Surrogate-model predictions

Within surrogate HSE06, O-site I with an adjacent O vacancy carrying total charge +3 in Al2O3 (θ-phase) is found to have an energy barrier for diffusion (excluding formation) of 2.76 eV.
The interstitial W atom [+1] in BeO (space group P63mc) (wurtzite) was studied in ML-estimated HSE06, where its long-range migration barrier equals 2.2 eV.
Within surrogate r2SCAN, selenium migration by the vacancy mechanism in InP (space group F-43m) (zinc-blende, on P's site, paired with a vacancy of P, charge -2) is found to have a migration energy of 2.42 eV.
Within ML-estimated r2SCAN, migration of interstitial Co in AlN (space group P63mc) (wurtzite, charge +3) is found to have a migration barrier of 2.81 eV.
Within ML-r2SCAN, W in interstitial configuration, q = +6 in HfO2 (space group P21/c) (monoclinic) is found to have a migration energy of 2.46 eV.
The interstitial Ta atom with charge +1 in GaSb (space group F-43m) (zinc-blende) was studied in estimated HSE06, where its migration energy equals 1.43 eV.
Ge(i) [0] in rutile SnO2 was studied in surrogate r2SCAN, where its diffusion barrier equals 0.64 eV.
Interstitial As in the +3 charge state in CaF2 (fluorite-type) was studied in ML-predicted r2SCAN, where its energy barrier for diffusion (excluding formation) equals 1.95 eV.
Within ML-predicted r2SCAN, interstitial Cr in charge state +3 in SiC (space group P63mc) (4H) is found to have a migration barrier of 2.87 eV.
Within surrogate r2SCAN, the 0 state of Sn_i in MgO (space group Fm-3m) (rock-salt) is found to have an activation energy for migration of 0.63 eV.
The interstitial Cr atom [+1] in ZnSe (space group F-43m) (zinc-blende) was studied in surrogate HSE06, where its diffusion barrier equals 0.57 eV.
Within estimated r2SCAN, oxygen migration by the vacancy mechanism in Ir (space group Fm-3m) (fcc, on Ir's site, paired with a vacancy of Ir) is found to have a migration energy of 1.65 eV.
Mobile interstitial Ge in charge state +4 in garnet Y3Al5O12 was studied in ML-predicted HSE06, where its long-range migration barrier equals 1.42 eV.
Re_Si bound to a nearest-neighbour Si vacancy with charge 0 in Si (diamond-cubic) was studied in surrogate r2SCAN, where its migration barrier equals 1.96 eV.
Au atom at an interstitial site carrying total charge -1 in cuprite Cu2O was studied in estimated r2SCAN, where its migration barrier equals 0.65 eV.
Within estimated r2SCAN, interstitially diffusing N with charge -3 in GaP (space group F-43m) (zinc-blende) is found to have a long-range migration barrier of 1.48 eV.
Ag-site Bi with an adjacent Ag vacancy in Ag (fcc) was studied in ML-predicted r2SCAN, where its activation energy for migration equals 0.85 eV.
Zinc migration by the interstitial mechanism in Ga2O3 (space group C2/m) (β-phase, charge 0) was studied in ML-predicted HSE06, where its hopping barrier for long-range diffusion equals 0.47 eV.
Within estimated r2SCAN, the Hf_Y-V_Y pair in the -2 charge state in YOF (space group R-3m) (rhombohedral) is found to have a migration barrier of 3.33 eV.
Within ML-r2SCAN, Fe migration by the vacancy mechanism in ZrO2 (space group P21/c) (monoclinic, on Zr's site, paired with a vacancy of Zr, charge 0) is found to have a migration energy of 2.98 eV.
Within ML-r2SCAN, Cr(i) carrying total charge +3 in Ge (diamond-cubic) is found to have a rate-limiting migration barrier of 0.97 eV.
Within ML-HSE06, mobile interstitial Co with charge +2 in TiO2 (space group I41/amd) (anatase) is found to have a migration barrier of 0.82 eV.
The +2 state of the interstitial Ti atom in CdTe (space group F-43m) (zinc-blende) was studied in surrogate r2SCAN, where its activation energy for migration equals 1.01 eV.
Within surrogate r2SCAN, I_Ru + V_Ru complex in Ru (space group P63/mmc) (hcp) is found to have a kinetic barrier to long-range diffusion of 2.36 eV.
Within ML-r2SCAN, Re on interstitial sites in charge state +2 in MoS2 (bulk 2H) is found to have a migration enthalpy of 1.34 eV.
Within estimated r2SCAN, interstitially diffusing Mn carrying total charge +1 in rhombohedral LaAlO3 is found to have an activation energy for migration of 1.56 eV.
Within ML-estimated HSE06, Mo atom at an interstitial site, q = +1 in wurtzite GaN is found to have an energy barrier for diffusion (excluding formation) of 1.54 eV.
Within ML-estimated HSE06, the -1 state of substitutional As on the La sublattice diffusing with a La vacancy in La2O3 (space group P-3m1) (hexagonal) is found to have a hopping barrier for long-range diffusion of 2.16 eV.
Ru interstitial in charge state +2 in bulk hexagonal BN was studied in ML-predicted r2SCAN, where its hopping barrier for long-range diffusion equals 0.75 eV.
Within surrogate r2SCAN, Se on the O site paired with a O vacancy in charge state +2 in zircon, ZrSiO4 is found to have a diffusion barrier of 3.01 eV.
Within ML-r2SCAN, the Be interstitial carrying total charge +2 in LiTaO3 (rhombohedral) is found to have a kinetic barrier to long-range diffusion of 1.1 eV.
Interstitial As in the +3 charge state in WS2 (space group P63/mmc) (bulk 2H) was studied in ML-predicted r2SCAN, where its energy barrier for diffusion (excluding formation) equals 1.22 eV.